Estimates, from a fitted model

# ML-estimated thermal expansion coefficient [10⁻⁶/K]; ML-estimated formation enthalpy [eV/at.]; ML-estimated bulk modulus [GPa]; ML-estimated tensile modulus [GPa]
Mn₃As: 19.6 -0.24 78 125
Fe₇Co₂: 9.9 -0.05 166 210
Pd₃Si₉B₃₆C: 4.9 -0.14 175 326
V₀.₃₅Ir₀.₆₅: 7.7 -0.40 287 411
Tm₂WO₆: 7.1 -3.28 165 197
Ni₂Sn: 14.5 -0.23 156 138
TaSn₄ (space group Aea2, #41): 13.4 -0.09 76 103
La₂Cu₂Ge₃: 14.3 -0.69 89 115
SrKP₃O₉: 17.4 -2.74 43.9 61
Mg₃S₂: 15.0 -1.26 60 78
Rb₂BrCl: 38.3 -2.14 15.6 18.2
Dy₀.₇Y₀.₃: 9.8 -0.06 40.5 59
Cd2AsO4OH: 7.9 -1.43 73 72
Fe₀.₂₄Nb₀.₇₆: 7.7 -0.05 203 218
SnCl4: 28.6 -1.07 8.1 11.8
Sr0.99Ba0.01Al2Si2O8 (space group P21/c): 6.6 -3.39 84 110